Estimates, from a fitted model

Take the ML-estimated Debye temperature of cubic Ni₀.₁₅Fe₀.₈₅ (Fm-3m) to be 414 K. Take the ML-estimated Debye temperature of K₀.₉₃₁Na₀.₀₁₉Ni₁.₈₆Se₂ to be 208 K. Take the ML-estimated Debye temperature of HoB6 to be 614 K. Take the ML-estimated Debye temperature of SbRuAs to be 423 K. Take the ML-estimated Debye temperature of YEr₃SbP₃ to be 328 K. Take the ML-estimated Debye temperature of CrMnRu₀.₁Fe₀.₉CoNi to be 404 K. Take the ML-estimated Debye temperature of KCdAs to be 240 K.